Crystal  Space group  Functional  Result
Co2Nb4S13  C2/m  ML-r²SCAN+rVV10  modulus of elasticity in shear 25 GPa
Sr2Mn2O7  P-1  ML-r²SCAN+U  predicted band gap Eg 1.7 eV